Predictions of a model fitted to DFT for real and hypothetical materials (not simulated directly).

ML-hybrid DFT (HSE06) run on Zn₃(AlO₃)(PO₄) [No. 8], (0 1 0) slab, from the bulk band edges finished: CBM depth below vacuum = 2.91 eV
ML-DFT (r2SCAN) run on Gd₂OTe₂ [No. 62], (1 0 0) slab, from the bulk band edges finished: CBM depth below vacuum = 3.46 eV
ML-DFT (r2SCAN) run on KNa₂Cu₅Te₄ [No. 164], (0001) slab, from the bulk band edges finished: CBM depth below vacuum = 1.32 eV
ML-hybrid DFT (HSE06) run on RaHoAgSe₃ [No. 2], (1 0 0) slab, from the bulk band edges (remark: 4f levels left out) finished: CBM depth below vacuum = 2.84 eV
ML-DFT (r2SCAN) run on ZnSn2SiO5 [P21], (101) surface, from the bulk band edges finished: CBM depth below vacuum = 3.23 eV
ML-DFT (r2SCAN) run on VN₅ [No. 11], (0 1 0) slab, from the bulk band edges finished: CBM depth below vacuum = 5.32 eV
ML-hybrid DFT (HSE06) run on C2H5KN3O3PW2 [P-1], (001) surface, from the bulk band edges finished: CBM depth below vacuum = 1.96 eV
ML-hybrid DFT (HSE06) run on MoSeS [No. 164], (0001) slab, from the bulk band edges finished: CBM depth below vacuum = 4.20 eV
ML-r2SCAN+rVV10 run on BaLa₂Te₄ [No. 63], (0 0 1) slab, from the bulk band edges finished: CBM depth below vacuum = 4.22 eV
ML-hybrid DFT (HSE06) run on Sr₂Dy₂O₂Se₃ [No. 12], (0 0 1) slab, from the bulk band edges (remark: 4f levels left out) finished: CBM depth below vacuum = 1.94 eV
ML-hybrid DFT (HSE06) run on Ba₂Cu₃VS₆ [No. 15], (1 0 0) slab, from the bulk band edges finished: CBM depth below vacuum = 3.36 eV
ML-DFT (r2SCAN) run on NdRhO₃ [No. 62], (0 0 1) slab, from the bulk band edges (remark: 4f levels left out) finished: CBM depth below vacuum = 3.88 eV
ML-hybrid DFT (HSE06) run on Be₂SiSe₄ [No. 82], (1 1 4) slab, from the bulk band edges finished: CBM depth below vacuum = 3.95 eV
ML-hybrid DFT (HSE06) run on InNb₃O₉ [No. 9], (0 1 0) slab, from the bulk band edges finished: CBM depth below vacuum = 4.71 eV
ML-hybrid DFT (HSE06) run on CsRbMo₃O₁₀ [No. 14], (1 0 2) slab, from the bulk band edges finished: CBM depth below vacuum = 3.08 eV
ML-hybrid DFT (HSE06) run on PtAs₂ [No. 15], (1 0 0) slab, from the bulk band edges finished: CBM depth below vacuum = 4.75 eV
ML-r2SCAN+U run on V₆MoSe₂O₁₈ [No. 136], (1 0 0) slab, from the bulk band edges finished: CBM depth below vacuum = 6.06 eV
ML-DFT (r2SCAN) run on Ca₃Th₂ZrN₆ [No. 12], (0 1 0) slab, from the bulk band edges finished: CBM depth below vacuum = 1.71 eV
ML-DFT (r2SCAN) run on Ca₆RuO₈ [No. 225], (1 1 1) slab, from the bulk band edges finished: CBM depth below vacuum = 2.49 eV
ML-hybrid DFT (HSE06) run on InB₂Se₄ [No. 148], (235̄2) slab, from the bulk band edges finished: CBM depth below vacuum = 4.28 eV
ML-DFT (r2SCAN) run on BSiP [P3m1], (10-11) surface, from the bulk band edges finished: CBM depth below vacuum = 4.37 eV
ML-r2SCAN+U run on Ba₂W₃O₈ [No. 12], (1 0 1̄) slab, from the bulk band edges finished: CBM depth below vacuum = 2.41 eV
ML-hybrid DFT (HSE06) run on In₂Te₃ [No. 9], (0 1 0) slab, from the bulk band edges finished: CBM depth below vacuum = 4.15 eV
ML-DFT (r2SCAN) run on MoN₂ [No. 227], (1 1 0) slab, from the bulk band edges finished: CBM depth below vacuum = 5.18 eV
ML-hybrid DFT (HSE06) run on Sr₆MgZn₂H₁₈ [No. 9], (1 0 0) slab, from the bulk band edges finished: CBM depth below vacuum = 1.23 eV
ML-hybrid DFT (HSE06) run on C12H14O16Mn3 [Pna21], (110) surface, from the bulk band edges finished: CBM depth below vacuum = 2.62 eV
ML-r2SCAN+rVV10 run on Ge₄SSe₃ [No. 31], (0 1 0) slab, from the bulk band edges finished: CBM depth below vacuum = 3.68 eV
ML-DFT (r2SCAN) run on BaLu₂O₄ [No. 62], (0 0 1) slab, from the bulk band edges finished: CBM depth below vacuum = 1.29 eV
ML-DFT (r2SCAN) run on LiPTeO₅ [No. 2], (1 0 1̄) slab, from the bulk band edges finished: CBM depth below vacuum = 2.53 eV
ML-hybrid DFT (HSE06) run on BaGeP₂ [No. 122], (1 0 1) slab, from the bulk band edges finished: CBM depth below vacuum = 2.14 eV
ML-hybrid DFT (HSE06) run on CuHf₂O₅ [No. 1], (2 0 3) slab, from the bulk band edges finished: CBM depth below vacuum = 4.37 eV
ML-hybrid DFT (HSE06) run on InMoO₄F [No. 12], (2 0 1̄) slab, from the bulk band edges finished: CBM depth below vacuum = 4.59 eV